Approximate values: calculated results with some random noise added.

When the Cr impurity in Ru at T = 450 K is treated with approximate r2SCAN, the segregation energy at the most favorable site is -0.04 eV.
In approximate r2SCAN, the minimum computed energy of the pair at 4.4 Å relative to the pair at its shortest separation (total charge +1) associated with S on O's site next to Sn on Ga's site in β-Ga2O3 (C2/m) is about -0.15 eV.
Note that the approximate HSE06 (0/-1) charge transition level above the VBM for a Nb_Mo-N_S pair in 2H-molybdenum disulfide is about 0.72 eV.
Approximate r2SCAN predicts the segregation energy at the most favorable site for the O impurity in Pd at T = 750 K to be -1.08 eV.
Property: binding energy for Si_Ga⁺¹ + V_In⁻² → (Si_Ga-V_In)⁻¹ (positive if bound); system: a V_In-Si_Ga pair in monoclinic IGZO (P2/m, No. 10, long-range-ordered alloy) (remark: Si_Ga–v_In can rearrange into a lower defect); approximate r2SCAN value: 0.4 eV.
The table lists the approximate r2SCAN+rVV10 with HSE06 band edges conduction band step from TiO2 to InN for InN (10-10)/TiO2 (112) (I41/amd) as about -0.5 eV.
The approximate HSE06 result for the Em (3D) of Pt diffusing interstitially in cubic zinc sulfide (F-43m, No. 216, zinc-blende, neutral) is 1.22 eV.
Here the binding energy for Fermi level at the conduction band minimum (positive if bound) for Hf on La's site next to Zr on La's site in hexagonal La2O3 (P-3m1) is given by approximate HSE06 as 0.67 eV.
Result for Mg2Sn (110)/Cu3TaTe4 (110), approximate r2SCAN+rVV10 with HSE06 band edges level, conduction band step from Cu3TaTe4 to Mg2Sn: about -0.58 eV.
Approximate HSE06 predicts the energy of the highest saddle point for an impurity jump for V_Sc-mediated Y_Sc diffusion in cubic scandium oxide (Ia-3, No. 206, bixbyite, -3 charge state) to be about 2.70 eV.
Approximate r2SCAN | C on N's site next to C on N's site in h-BN (P63/mmc) | (0/-1) charge transition level above the VBM | 1.44 eV
In this work, the (+1/0) charge transition level above the VBM for a Sn_Si-N_O pair in alpha-quartz silica (P3221, No. 154) at the approximate PBE0 level is 1.45 eV.
When VN on Ge(110) (remark: this method failed its lab check) is treated with approximate r2SCAN with HSE06 band edges, the p-SBH is about -0.62 eV.
